Calculated results with some random noise added

C, substitutional Bi on the C sublattice diffusing with a C vacancy in charge state -1, diamond-cubic by approximate HSE06 (remark: r2SCAN's barrier changed by -0.99 eV from the smaller supercell to the larger, so it may not be converged in the cell's size) -> migration barrier (in all three dimensions) 10.73 eV
bulk hexagonal BN, Ti on interstitial sites [+2], unpaired electrons: 2 by approximate HSE06 -> migration barrier (within the (0 0 1) plane) 0.6 eV
BAs in F-43m, Ni atom at an interstitial site carrying total charge 0, zinc-blende by approximate r2SCAN -> migration barrier (in all three dimensions) 0.65 eV
ZrN, vacancy-mediated Ag_Zr (V_Zr partner), rock-salt by approximate r2SCAN -> rate-limiting migration barrier (in all three dimensions) 3.38 eV
zinc-blende GaP, interstitial Na atom in the +1 charge state by approximate r2SCAN -> migration enthalpy (in all three dimensions) 0.9 eV
rutile SnO2, La(i), q = +3 by approximate r2SCAN (remark: The lowest form's or the saddle's largest moves, in the smaller cell and then in HSE06, add up to over 0.8 Å, so HSE06's value is less sure) -> migration barrier (in all three dimensions) 2.45 eV
zinc-blende ZnS, +4 state of the interstitial Si atom by approximate r2SCAN (remark: In r2SCAN a form with the displaced host atom further from the guest, or the host further rearranged, lies up to 0.5 eV below the lowest compact form) -> rate-limiting migration barrier (in all three dimensions) 2.01 eV
4H-SiC, B_C bound to a nearest-neighbour C vacancy in the +1 charge state by approximate HSE06 -> migration barrier (within the (0 0 1) plane) 4.85 eV
hexagonal La2O3, diffusing Sb interstitials, q = +5 by approximate r2SCAN -> long-range migration barrier (within the (0 0 1) plane) 2.06 eV